# A fitted model's guesses for real and hypothetical materials (not calculations)

## Al2Cd15Zn2 (R-3m), (01-12) surface
ML-DFT-r2SCAN results
work function: 4.08 eV

## Ir4La3P4(0 1 0) slab (Immm, no. 71)
ML-DFT-r2SCAN results
work function: 3.56 eV

## KY2PaS4 (R-3m), (0001) surface
ML-DFT-r2SCAN results
work function: 1.93 eV

## Pt5Co5GaCr4Al(1 2 0) slab (Pbam, no. 55)
ML-DFT-r2SCAN results
work function: 4.57 eV